Estimated by a model fitted to DFT

Q: What does ML-HSE give for Cd on Ga's site next to Ti on Ga's site in wurtzite GaN (space group P63mc)?
A: The binding energy (positive if they attract) (between neutral defects) is 3.05 eV.

Q: What does ML-HSE give for the complex formed by an interstitial Na atom and an interstitial N atom in monoclinic hafnium dioxide?
A: The binding energy (positive if they attract) (Fermi level at the conduction band's bottom) is 0.81 eV.